Output of a DFT surrogate for known or invented materials (not first-principles results):

[ML-r²SCAN] amorphous Si56Y33Mg11 oxide (remark: a learned potential made the glass): estimated gap with tail states = 4.64 eV
[ML-r²SCAN] amorphous Si73Mg27 oxide (remark: a learned potential made the glass): estimated gap with tail states = 4.43 eV
[ML-HSE] amorphous Al₀.₅₅Sr₀.₂₇Si₀.₁₈O₁.₄₅₅ (remark: a learned potential made the glass): estimated gap with tail states = 5.15 eV
[ML-HSE] amorphous Al78Si18Ta4 oxide (remark: a learned potential made the glass): estimated gap with tail states = 5.38 eV